Surrogate-model predictions

Task: estimate the surrogate HSE06 result for Be in place of one Ga atom paired with an Y_Ga substitution in wurtzite GaN.
Answer: binding energy (positive if they attract) (between neutral defects) 0.36 eV

Task: estimate the ML-HSE06 result for Ta on Hf's site next to W on Hf's site in monoclinic HfO2.
Answer: association energy for Ta_Hf(+1) + W_Hf(+1) → Ta_Hf–W_Hf(+2) -0.12 eV